Estimates for ideal, clean interfaces

ZrMo₂ (111) (Fd3̄m)/ThNi₂ (0001) (P6/mmm) was studied in ML-predicted r²SCAN+rVV10, where its work of separation per unit area equals 4.78 J/m². Within ML-predicted r²SCAN+rVV10, Pm-3m ZrRh3(110) on Pnma LaScO3(001) (remark: this method failed a lab check: work of separation) is found to have a work of separation per unit area of 2.23 J/m². Within ML-predicted r²SCAN+rVV10, Ce (111) deposited on rutile-structured TiO₂ (100) (remark: this method failed a lab check: a work of adhesion's change between two substrates) is found to have an interface separation energy of 2.3 J/m². Within ML-predicted r²SCAN+rVV10, Ti₅Si₄ (001) (P4₁2₁2)/V₃Sb (110) (Pm3̄n) is found to have a work of separation per unit area of 4.93 J/m².